Surrogate-model predictions for materials that may not exist (not first-principles results).

Calculations on Mg2CuGe3 in R-3m, #166 with ML-DFT-r2SCAN yield a shear-wave speed cs of 2.06 km/s.